Rough figures, taken from calculations and perturbed at random

formula, symmetry, case, method, remark, result
2H-AlN, -, B on Al's site next to a vacancy of Al, approximate HSE06, B_Al–v_Al can rearrange into a lower defect, ε(-1/-2) − E_V 1.99 eV
4H-SiC, -, substitutional B on the Si site immediately neighbouring a vacant C site, approximate HSE06, -, 0/-1 ionization level above the VBM 2.59 eV
diamond cubic Si, Fd-3m, Al on Si's site next to Au on Si's site, approximate HSE06, -, thermodynamic charge transition level (-1/-2) from the valence band 1.04 eV
wurtzite GaN, -, Mg_Ga substitutional defect immediately neighbouring a single Be interstitial, approximate HSE06, -, binding energy of the neutral pair 4.25 eV
Y2O3, Ia-3, "Hf_int [+4], bixbyite", approximate r2SCAN, "r2SCAN's barrier changed by -0.49 eV from the smaller supercell to the larger, so it may not be converged in the cell's size; In r2SCAN a form with the displaced host atom further from the guest, or the host further rearranged, lies up to 0.4 eV below the lowest compact form", hopping barrier for long-range diffusion (in all three dimensions) 2.02 eV
α-quartz SiO2, -, substitutional Al on the Si sublattice next to a Na_i interstitial, approximate HSE06, the host may rearrange around Al_Si–Na_i(-2); some electrons of Al_Si–Na_i(-2) may be the host's own; the host may rearrange around Na_i(-1), "energy lowering upon pairing, Al_Si(-1) + Na_i(-1) → Al_Si–Na_i(-2) -0.21 eV"
cubic BN, -, substitutional S on the N sublattice next to a S_N substitution, approximate HSE06, -, energy gain upon S_N(+1) + S_N(+1) + 2 e⁻ → S_N–S_N(0) 1.21 eV
β-Ga2O3, -, C on O's site next to Mg on Ga's site, approximate HSE06, C_O–Mg_Ga(+5) has rearranged away from the named sites; C_O–Mg_Ga(+5) may not be converged; the host may rearrange around C_O–Mg_Ga(+3); the host may rearrange around C_O–Mg_Ga(+5), +5/+3 level relative to the VBM 1.97 eV
rock-salt MgO, -, Al on Mg's site next to N on O's site, approximate HSE06, -, ε(+1/0) above the valence band maximum 1.71 eV
baddeleyite-type HfO2, -, C_O substitutional defect and Sn on the Hf sublattice side by side, approximate HSE06, -, binding energy (positive if they attract) (between neutral defects) 0.31 eV
bixbyite In2O3, Ia-3, interstitial F atom as a nearest neighbour of Mo at a site normally held by In, approximate HSE06, Mo_In–F_i(+2) is lower with its parts further apart; F_i(+1) can rearrange into a lower defect; F_i can rearrange into a lower defect, pair binding energy for a Fermi level at the host's own trapped hole's level 0.23 eV
GeO2, P3121, "Ga migration by the interstitial mechanism, α-quartz, charge +3", approximate r2SCAN, -, migration energy (along [0 0 1]) 0.67 eV
α-Al2O3, -, substitutional C on the Al site and Mg substituting for Al on neighbouring sites, approximate HSE06, -, "energy lowering upon pairing, C_Al(+2) + Mg_Al(0) → C_Al–Mg_Al(+2) 1.16 eV"
"Hf0.5Zr0.5O2 in hafnia's polar orthorhombic form, with Hf and Zr in alternate (001) planes", -, W substituting for Hf next to Y substituting for Zr, approximate HSE06, some electrons of W_Hf–Y_Zr(-4) may be the host's own; some electrons of W_Hf–Y_Zr(-5) may be the host's own, ε(-4/-5) measured down from the conduction band edge 0.04 eV
TiO2, -, "diffusing Pt interstitials in charge state +2, anatase", approximate r2SCAN, -, migration enthalpy (in all three dimensions) 1.47 eV
YF3, -, "interstitially diffusing Ta [+5], orthorhombic", approximate r2SCAN, "The lowest form's or the saddle's largest moves, in the smaller cell and then in HSE06, add up to over 0.8 Å, so HSE06's value is less sure", kinetic barrier to long-range diffusion (along [0 1 0]) 1.59 eV
rutile SnO2, P42/mnm, nearest-neighbour configuration of the O vacancy and a vacancy left by a missing Sn atom, approximate HSE06, v_O–v_Sn can rearrange into a lower defect; v_Sn(0) can rearrange into a lower defect; the host may rearrange around v_Sn(0); v_Sn can rearrange into a lower defect, neutral complex dissociation energy 3.69 eV
zinc-blende AlAs, -, Si_Al-V_As pair, approximate HSE06, Si_Al–v_As can rearrange into a lower defect, +2/0 charge-state transition energy above the VBM 1.3 eV
litharge-type SnO, -, F on O's site next to interstitial H, approximate HSE06, -, binding energy of the complex formed via F_O(+1) + H_i(+1) + 2 e⁻ → F_O–H_i(0) 0.68 eV
zinc-blende GaP, F-43m, complex of a Si atom occupying a Ga site and a V_Ga vacancy, approximate HSE06, Si_Ga–v_Ga can rearrange into a lower defect; v_Ga can rearrange into a lower defect, "energy lowering upon pairing, Si_Ga(+1) + v_Ga(-2) → Si_Ga–v_Ga(-1) 1.04 eV"
ZrO2, P21/c, "H_int with charge -1, monoclinic", approximate HSE06, -, migration barrier (within the (1 0 0) plane) 1.69 eV
A-type La2O3, -, F_O-V_La pair, approximate HSE06, F_O–v_La can rearrange into a lower defect, -2/-3 ionization level above the VBM 5.18 eV
sinoite (Si2N2O), -, Al_Si substitutional defect and the Al_Si substitutional defect on neighbouring sites, approximate HSE06, -, binding energy of the complex formed via Al_Si(0) + Al_Si(0) → Al_Si–Al_Si(0) 0.25 eV
zinc-blende GaAs, F-43m, vacancy on the arsenic site beside copper at a gallium site, approximate HSE06, -, transition level above valence band (+1/-1) 0.76 eV